Surrogate-model predictions for known or invented materials (not simulated directly)

crystal & method & remark & ΔVT [V] \\
\hline
amorphous SiO2/HfO2 stack with an oxide layer whose cations are 75% beryllium and 25% barium & ML-DFT (r2SCAN) & a learned potential made the glass; this method failed a lab check; the HfO2 is largely crystalline & -0.417 \\
amorphous SiO2/HfO2 stack with an oxide layer whose cations are 75% neodymium and 25% germanium & ML-DFT (r2SCAN) & a learned potential made the glass; this method failed a lab check; the HfO2 is largely crystalline & -0.460 \\
amorphous SiO2/HfO2 stack with an oxide layer whose cations are 75% lutetium and 25% silver & ML-DFT (r2SCAN) & a learned potential made the glass; this method failed a lab check; the HfO2 is largely crystalline & -0.592 \\
amorphous SiO2/HfO2 stack with an oxide layer whose cations are 50% europium and 50% holmium & ML-DFT (r2SCAN) & a learned potential made the glass; this method failed a lab check; the HfO2 is largely crystalline & -0.395 \\
amorphous SiO2/HfO2 stack with an oxide layer whose cations are 75% titanium and 25% zirconium & ML-DFT (r2SCAN) & a learned potential made the glass; this method failed a lab check; the HfO2 is largely crystalline & -0.066 \\
amorphous SiO2/HfO2 stack with an oxide layer whose cations are 50% lanthanum and 50% promethium & ML-DFT (r2SCAN) & a learned potential made the glass; this method failed a lab check; the HfO2 is largely crystalline & -0.608 \\
amorphous SiO2/HfO2 stack with an oxide layer whose cations are 75% uranium and 25% gadolinium & ML-DFT (r2SCAN) & a learned potential made the glass; this method failed a lab check; the HfO2 is largely crystalline & -0.213 \\
amorphous SiO2/HfO2 stack with an oxide layer whose cations are 50% technetium and 50% calcium & ML-DFT (r2SCAN) & a learned potential made the glass; this method failed a lab check; the HfO2 is largely crystalline & -0.548 \\